NaHg<sub>2</sub>PSe<sub>4</sub> [Pmn2<sub>1</sub>] was studied in ML-DFT-r2SCAN, where its predicted band gap in the presence of spin-orbit coupling equals 1.12 eV.